Properties predicted by machine learning for known or invented materials (not simulated directly)

Within ML-r²SCAN, SrSnWS$_6$ (P$\bar{3}$1c) is found to have a predicted band gap E$_g$ of 0.81 eV. Within ML-r2SCAN+rVV10 with HSE06 band edges, a film of YbIn(100) on SrTiO$_3$(100) (remark: this method failed a lab check) is found to have a barrier height Φ$_{Bn}$ of 0.07 eV. Within ML-r²SCAN, TiC on Si(001) is found to have an interfacial energy σ of 1.12 J/m2. a film of LuNbO$_4$(110) on HfO$_2$(010) (Pbca) was studied in ML-r2SCAN+rVV10 with HSE06 band edges, where its valence band offset of LuNbO$_4$ with respect to HfO$_2$ equals 0.27 eV. Within ML-r²SCAN, monoclinic BaF5In (C2/c, monoclinic) is found to have a m$_h$* of 8.3 m_0. amorphous silicon-antimony-selenium (39 at.% Si, 14 at.% Sb and 47 at.% Se) was studied in ML-r2SCAN+rVV10 (remark: a learned potential made the glass), where its gravimetric density equals 3.73 g/cc. Within ML-r2SCAN+rVV10 with HSE06 band edges, Al(001) bonded to diamond-type C(110) is found to have a barrier height Φ$_{Bn}$ of 4.14 eV. Within ML-r²SCAN, amorphous Ta52Zr23Al21Si4 oxide (remark: a learned potential made the glass) is found to have a DC dielectric constant of 16.1. The (100) surface of Li2GaAlSe4 (I-4) was studied in ML-r²SCAN, where its surface formation energy equals 0.63 J/m2. Within ML-r2SCAN+U+rVV10, Ag$_3$V$_5$O$_{14}$ (3$\bar{1}$$\bar{2}$1) (P31m) is found to have a surface formation energy of 0.73 J/m2. Within ML-r²SCAN, Co$_2$RuO$_5$ (P$\bar{1}$) is found to have a predicted band gap E$_g$ of 0.05 eV. Within ML-HSE06 + SOC, the junction between Si$_{1-x}$Ge$_x$ (x = 0.15625) and Al$_x$Ga$_{1-x}$As (x = 0.125), strained to Ge (110) (remark: this method failed a lab check) is found to have a conduction band offset of Al$_{0.125}$Ga$_{0.875}$As with respect to Si$_{0.84375}$Ge$_{0.15625}$ of 0.40 eV. Zr$_2$TeO$_7$ (P2$_1$/c) was studied in ML-HSE, where its predicted band gap E$_g$ equals 4.19 eV. Within ML-HSE06 + SOC, the junction between Al$_x$Ga$_{1-x}$P (x = 0.625) and AlSb, strained to GaAs$_{0.875}$P$_{0.125}$ (001) (remark: this method failed a lab check) is found to have a conduction band offset of AlSb with respect to Al$_{0.625}$Ga$_{0.375}$P of 0.00 eV. Within ML-r2SCAN+rVV10, single-layer BiOCl supported on TaN(110) is found to have an unrelaxed work of adhesion of 2.50 J/m2. Within ML-r2SCAN with HSE06 band edges, a LaPd$_5$ contact on GaAs(001) (remark: this method failed a lab check) is found to have a barrier height Φ$_{Bn}$ of 0.68 eV.